Within ML-HSE06 + SOC, an Al$_{x}$Ga$_{1-x}$As (x = 0.0625)/In$_{0.5}$Ga$_{0.5}$As$_{0.0625}$P$_{0.9375}$ heterostructure (substrate: InP(001)) (remark: this method failed a lab check) is found to have a conduction band offset of In$_{0.5}$Ga$_{0.5}$As$_{0.0625}$P$_{0.9375}$ with respect to Al$_{0.0625}$Ga$_{0.9375}$As of 0.22 eV.